Approximate values from a learned model for materials that may not exist.

Calculations on Ti4V4MoC8 (space group Cmmm) with ML-DFT-r2SCAN yield a predicted Eg of 0.00 eV. With ML-DFT-r2SCAN, we obtain for a film of In on Al2O3 (remark: a learned potential made the glass) an unrelaxed W_sep of 0.38 J/m². With ML-DFT-r2SCAN, we obtain for the (100) surface of SnTeSe (space group Fm-3m) a hydrogen adsorption energy calculated with the r²SCAN functional of -0.04 eV. Calculations on a film of BaHf on HfSiO4 with ML-DFT-r2SCAN (remark: a learned potential made the glass; this method failed a lab check) yield an EWF of 3.61 eV. Calculations on MgY on an AlN(000-1) substrate with ML-r²SCAN with HSE06 band edges (remark: this method failed a lab check) yield an electron Schottky barrier of 1.80 eV. Calculations on TlTcH2Br8 (space group C2/m) with ML-r²SCAN+rVV10 (remark: without LO-TO splitting) yield a highest phonon wavenumber at q = 0 (without LO–TO splitting) of 1271 1/cm. With ML-r²SCAN+rVV10, we obtain for amorphous Zr67Si33 oxide (remark: a learned potential made the glass) a ΔEf of -3.41 eV atom⁻¹. Calculations on a neutral V(S) center in ordered Mg0.2Hg0.4Cd0.4S (space group C2) (sulfur chemical potential at its upper limit) with ML-DFT-r2SCAN yield a formation energy of 1.86 eV. Calculations on the Zn-Cu-Pt compound Zn13Cu5Pt6 (space group R-3c) with ML-DFT-r2SCAN yield a B0 of 148 GPa. Calculations on Sb vacancy (V(Sb)) diffusion in Sb2Te3 (space group R-3m) (ion charge: 3, path: the easiest) with ML-r²SCAN+rVV10 on a learned potential's paths yield an Em of 1.22 eV. With ML-DFT-r2SCAN, we obtain for the (110) surface of Ir-In compound IrIn4 (space group Ccce) a surface energy of 0.76 J/m². Calculations on the vanadium manganese boride V2MnB2 (space group P4/mbm) with ML-DFT-r2SCAN yield an elastic shear modulus of 222 GPa. Calculations on the interface of In0.6875Al0.1875Ga0.125As with In0.3125Al0.6875As0.9375P0.0625 on a (001) InP substrate with ML-HSE06 with spin–orbit coupling (remark: this method failed a lab check) yield a conduction-band offset (In0.3125Al0.6875As0.9375P0.0625 minus In0.6875Al0.1875Ga0.125As) of 0.70 eV. Calculations on the (201) surface of Mg2Ni2In (space group P4/mbm) with ML-RPBE yield a DFT (RPBE) adsorption energy for H* of -0.45 eV. Calculations on melt-quenched amorphous (SiO2)0.393(ZrO2)0.35(B2O3)0.093(GeO2)0.164 with ML-r²SCAN+rVV10 (remark: a learned potential made the glass) yield a ΔEf of -2.90 eV atom⁻¹. Calculations on non-crystalline Hf0.73Al0.23La0.04O1.7N0.11 with ML-r²SCAN+rVV10 (remark: a learned potential made the glass) yield a Young's modulus of 150 GPa.